Surrogate-model predictions

4H-SiC, vanadium substituting for silicon adjacent to arsenic substituting for carbon by ML-predicted HSE06 (remark: shallow levels aren't counted) -> transition level above valence band (+1/0) 1.5 eV
polar orthorhombic HfO2 in Pca2_1, tantalum substituting for hafnium adjacent to selenium substituting for oxygen by ML-predicted HSE06 -> binding energy (positive if they attract) (between neutral defects) 0.52 eV
θ-Al2O3 in C2/m, Ni on Al's site next to Ta on Al's site by estimated HSE06 (remark: shallow levels aren't counted) -> transition level above valence band (+1/0) 4.41 eV
Al1 N1, aluminum vacancy defect adjacent to silicon substituting for nitrogen by surrogate HSE06 (remark: shallow levels aren't counted) -> transition level above valence band (+2/+1) 2.44 eV